Neither calculated nor measured, every value below is a machine-learned model's estimate of what the named method would find. Some random noise has been added.

Our ML-estimated r2SCAN estimate of the interfacial segregation energy for Te at a site normally held by Si at the junction of TiPt8 and Si(110) (remark: an idealized interface) is -1.42 eV.
We consider one As atom in place of a host Si atom as a nearest neighbour of a single Li atom replacing Ge in SiGe (F-43m), for which the ML-estimated HSE06 pair binding energy (neutral charge states, negative if unbound) is 2.09 eV.
For reference, the ML-estimated r2SCAN best-site segregation energy for N on the Si sublattice where Ti5Si3 meets SiGe(001) (remark: an idealized interface) is -4.63 eV.
The binding energy (energy released when two neutral defects form a neutral pair) for the nearest-neighbour configuration of the P-on-O substitution and the Ca_Hf substitutional defect in HfO2 (P21/c), according to ML-estimated HSE06, is 2.7 eV.
Evaluating the neutral-pair binding energy for Ti at an interstitial site and Te occupying one O site on neighbouring sites in rutile TiO2 with ML-estimated HSE06 gives -0.75 eV.
For corundum-type In2O3(0001) covered first with Si at a coverage of 0.62 ML and then with Cu(111) (remark: this method failed a lab check: a work of adhesion's change between two substrates), we find the ML-estimated r2SCAN+rVV10 relaxed separation work (lower of the values for leaving the impurity on the film or on the substrate) to be 2.2 J/m2.
